Machine-learning estimates, not calculations

formula, method, remark, result
film of TiSe(10-10) on Rb2CaH4(001), ML-predicted r2SCAN+rVV10, this method failed a lab check: work of separation, work of interfacial separation 0.22 J/m²
film of Ni(100) on TaNi3(001), ML-predicted r2SCAN+rVV10, -, work of interfacial separation 4.67 J/m²
Pnma ScAlO3(100) on Ama2 Sr2SnS4(010), ML-predicted r2SCAN+rVV10, -, work of interfacial separation 0.82 J/m²
film of Ta2C(0001) on PtSb(10-10), ML-predicted r2SCAN+rVV10, -, work of interfacial separation 3.46 J/m²
Fm-3m Au(110) on I4/m Nb5Se4(110), ML-predicted r2SCAN+rVV10, -, work of interfacial separation 1.41 J/m²
film of LaMg(100) on Hf5Ge3(10-10), ML-predicted r2SCAN+rVV10, -, work of interfacial separation 2.46 J/m²
film of Ti2AlN(0001) on WC(10-11), ML-predicted r2SCAN+rVV10, -, work of interfacial separation 5.1 J/m²
film of Ni3P(110) on c-BN(110), ML-predicted r2SCAN+rVV10, this method failed a lab check: work of separation, work of interfacial separation 1.08 J/m²
film of MgPd(100) on BaNiF6(10-10), ML-predicted r2SCAN+rVV10, this method failed a lab check: work of separation, work of interfacial separation 4.28 J/m²
film of Pt(111) on ZnGa2Se4(100), ML-predicted r2SCAN+rVV10, this method failed a lab check: work of separation, work of interfacial separation 1.56 J/m²
film of Pd3S(110) on Re(0001), ML-predicted r2SCAN+rVV10, -, work of interfacial separation 3.48 J/m²
Ba(110) on RuB2(210) (ruthenium diboride structure), ML-predicted r2SCAN+rVV10, "this method has passed no lab check, and failed one on pairs that react", work of separation (WoS) 2.15 J/m²